Learned estimates of DFT results

We ran ML-r2SCAN meta-GGA on orthorhombic Mg$_{3}$Rh$_{13}$ in Amm2 and found that its spectral reflectance R(λ) at 650 nm is 76.4 %.
When tetragonal YScZn$_{2}$ in P4/mmm is calculated with ML-r2SCAN meta-GGA, the spectral reflectance R(λ) at 650 nm is 50.5 %.
When Ir2NiGa in P4/mmm is calculated with ML-r2SCAN meta-GGA, the spectral reflectance R(λ) at 650 nm is 58.4 %.
We ran ML-r2SCAN meta-GGA on orthorhombic LaCu$_{2}$ in Imma and found that its spectral reflectance R(λ) at 650 nm is 67.8 %.
We ran ML-r2SCAN meta-GGA on tetragonal Pd$_{12}$Bi$_{3}$Sb in P4/mmm and found that its spectral reflectance R(λ) at 650 nm is 64.5 %.
When tetragonal RuNb$_{2}$Sn in P4/mmm is calculated with ML-r2SCAN meta-GGA, the spectral reflectance R(λ) at 650 nm is 57.6 %.
When tetragonal TaNi$_{2}$Ru in I4/mmm is calculated with ML-r2SCAN meta-GGA, the spectral reflectance R(λ) at 650 nm is 58.8 %.
When CaIrInSn in R3m is calculated with ML-r2SCAN meta-GGA, the spectral reflectance R(λ) at 650 nm is 55.1 %.
We ran ML-r2SCAN meta-GGA on monoclinic Pt$_{8}$In$_{2}$Al in C2/m and found that its spectral reflectance R(λ) at 650 nm is 62.6 %.
We ran ML-r2SCAN meta-GGA on trigonal SrMgNi$_{2}$Ge$_{2}$ in P$\bar{3}$m1 and found that its spectral reflectance R(λ) at 650 nm is 53.8 %.
When Ta6MoMn5 in Cmmm is calculated with ML-r2SCAN meta-GGA, the spectral reflectance R(λ) at 650 nm is 57.4 %.
When ScRu3 in P-6m2 is calculated with ML-r2SCAN meta-GGA, the spectral reflectance R(λ) at 650 nm is 69.4 %.